Within ML-DFT (r2SCAN), ClO2Sr [#12] is found to have a centroid of the phonon DOS of 282 cm^-1.